Estimates, from a fitted model

# ML-estimated lattice part of the thermal conductivity [W/(m K)]; ML-estimated Debye temperature [K]; ML-estimated bulk modulus [GPa]; ML-estimated heat conductivity [W m⁻¹ K⁻¹]
Pd2SrGe = 2.52 222 72 29.5
In0.855Ge0.045Fe4Na12 = 1.82 193 15.4 15.5
Sb5.76As0.24PdRu = 1.42 233 88 2.21
Bi5Sb4Te = 1.39 148 38.9 6.6
Eu2LiSb3Ni2 = 2.06 221 55 8.3
SrCr2Sb2 = 3.00 214 51 15.7
Ca3Al2As4 = 1.84 317 54 2.58
Bi3Os = 1.74 139 66 2.48